amorphous SiTe (atomic ratio Si:Te = 32:68) by an ML model of a learned potential -> mass per unit volume 4.27 g cm⁻³
amorphous Sr–Si–Y–O–N (27.7 at.% Sr, 16.4 at.% Si, 1.4 at.% Y, 38.7 at.% O and 15.8 at.% N) by an ML model of a learned potential -> mass per unit volume 4.01 g cm⁻³
amorphous As88Al12 oxynitride with 10% N by an ML model of a learned potential -> mass per unit volume 3.63 g cm⁻³
amorphous Sr–Ta–Si–O (27.8 at.% Sr, 6.6 at.% Ta, 7.1 at.% Si and 58.5 at.% O) by an ML model of a learned potential -> mass per unit volume 4.80 g cm⁻³
amorphous AsSbTeSe (atomic ratio As:Sb:Te:Se = 15:25:17:43) by an ML model of a learned potential -> mass per unit volume 5.12 g cm⁻³
amorphous La–Si–Sc–O (25.8 at.% La, 10.6 at.% Si, 1.5 at.% Sc and 62.1 at.% O) by an ML model of a learned potential -> mass per unit volume 5.30 g cm⁻³
amorphous Y–Si–Ta–O (18.8 at.% Y, 10.6 at.% Si, 6 at.% Ta and 64.5 at.% O) by an ML model of a learned potential -> mass per unit volume 4.99 g cm⁻³
amorphous Si–Sr–O–N (24 at.% Si, 15.4 at.% Sr, 55.2 at.% O and 5.5 at.% N) by an ML model of a learned potential -> mass per unit volume 3.32 g cm⁻³
amorphous Si48Ta36La16 oxide by an ML model of a learned potential -> mass per unit volume 4.79 g cm⁻³
amorphous GaGeSe (atomic ratio Ga:Ge:Se = 31:25:44) by an ML model of a learned potential -> mass per unit volume 4.68 g cm⁻³
amorphous Si73Y16Al6Sr5 oxide by an ML model of a learned potential -> mass per unit volume 2.80 g cm⁻³
amorphous Al–Ga–O–N (25.2 at.% Al, 19 at.% Ga, 35.2 at.% O and 20.7 at.% N) by an ML model of a learned potential -> mass per unit volume 3.63 g cm⁻³
amorphous Si–Al–Ti–O (27.7 at.% Si, 5.1 at.% Al, 1.4 at.% Ti and 65.8 at.% O) by an ML model of a learned potential -> mass per unit volume 2.23 g cm⁻³
amorphous Mg–Al–Si–O (19.5 at.% Mg, 15.7 at.% Al, 7.2 at.% Si and 57.5 at.% O) by an ML model of a learned potential -> mass per unit volume 2.79 g cm⁻³
amorphous GaGeTeSe (atomic ratio Ga:Ge:Te:Se = 28:12:44:16) by an ML model of a learned potential -> mass per unit volume 5.01 g cm⁻³
amorphous GaSiSeS (atomic ratio Ga:Si:Se:S = 44:7:12:37) by an ML model of a learned potential -> mass per unit volume 3.69 g cm⁻³
amorphous Sb94La6 oxide by an ML model of a learned potential -> mass per unit volume 4.51 g cm⁻³
amorphous Si94La6 oxynitride with 15% N by an ML model of a learned potential -> mass per unit volume 2.63 g cm⁻³
amorphous Ga–Sr–O–N (39.4 at.% Ga, 3 at.% Sr, 49 at.% O and 8.7 at.% N) by an ML model of a learned potential -> mass per unit volume 4.32 g cm⁻³
amorphous SiTeSe (atomic ratio Si:Te:Se = 21:68:11) by an ML model of a learned potential -> mass per unit volume 4.62 g cm⁻³
amorphous Si–Mg–La–O (30.8 at.% Si, 2.1 at.% Mg, 1.4 at.% La and 65.8 at.% O) by an ML model of a learned potential -> mass per unit volume 2.37 g cm⁻³
amorphous Ge–Mg–O–N (35.7 at.% Ge, 2.7 at.% Mg, 37 at.% O and 24.7 at.% N) by an ML model of a learned potential -> mass per unit volume 3.88 g cm⁻³
amorphous Si–Sr–Y–O (21.5 at.% Si, 13 at.% Sr, 3.8 at.% Y and 61.7 at.% O) by an ML model of a learned potential -> mass per unit volume 3.43 g cm⁻³
amorphous AsSbS (atomic ratio As:Sb:S = 8:5:87) by an ML model of a learned potential -> mass per unit volume 2.40 g cm⁻³
amorphous Si–Y–O–N (29.1 at.% Si, 7.3 at.% Y, 52.8 at.% O and 10.8 at.% N) by an ML model of a learned potential -> mass per unit volume 2.98 g cm⁻³
amorphous Sr–Y–Si–O (19.6 at.% Sr, 11.3 at.% Y, 10.9 at.% Si and 58.2 at.% O) by an ML model of a learned potential -> mass per unit volume 4.21 g cm⁻³
amorphous SiAsTeSe (atomic ratio Si:As:Te:Se = 11:17:11:61) by an ML model of a learned potential -> mass per unit volume 4.03 g cm⁻³
amorphous Ti55Sb45 oxynitride with 11% N by an ML model of a learned potential -> mass per unit volume 4.75 g cm⁻³
amorphous Al51Si49 oxynitride with 13% N by an ML model of a learned potential -> mass per unit volume 2.65 g cm⁻³
amorphous GeTeSeS (atomic ratio Ge:Te:Se:S = 43:21:26:10) by an ML model of a learned potential -> mass per unit volume 4.64 g cm⁻³
amorphous GeSiAsS (atomic ratio Ge:Si:As:S = 55:17:22:6) by an ML model of a learned potential -> mass per unit volume 4.47 g cm⁻³
amorphous GeAsSbSe (atomic ratio Ge:As:Sb:Se = 18:42:17:23) by an ML model of a learned potential -> mass per unit volume 4.94 g cm⁻³